Machine-learning estimates, not calculations

compound	theory	remark	work of separation [J m⁻²]
hexagonal LaSeF(10-10) with a B2 HoMg(100) overlayer	ML-estimated r²SCAN+rVV10	this method failed a lab check: work of separation	1.7
P63/mmc Co(0001) on Fm-3m Pd(100)	ML-estimated r²SCAN+rVV10	-	3.81
hexagonal NiSb(10-11) with an orthorhombic SrSn(001) overlayer	ML-estimated r²SCAN+rVV10	-	1.61
rhombohedral In6WO12(0001) with a L12 Ni3Si(111) overlayer	ML-estimated r²SCAN+rVV10	this method failed a lab check: work of separation	1.3